Machine-learning estimates, not calculations

Compound  System  Theory  Result
cubic Sc2O3  nearest-neighbor W_{Sc}–Si_{Sc} pair  estimated HSE06  binding energy of the complex (energy released on pairing) for Si_{Sc}• + W_{Sc}•• -> (Si_{Sc}-W_{Sc})••• 0.15 eV
zinc blende ZnS  nearest-neighbor F_{S}–Cu_{Zn} pair  estimated HSE06  binding energy of the complex (energy released on pairing) for neutral pair from neutral constituents 3.11 eV